# A fitted model's guesses for materials that may not exist

V₃SrSb₄ in Cmc2₁
functional: ML-HSE06
estimated band gap: 0.00 eV

technetium(VII) oxide (Tc₂O₇) in P2₁/m
functional: ML-HSE06
estimated band gap: 3.54 eV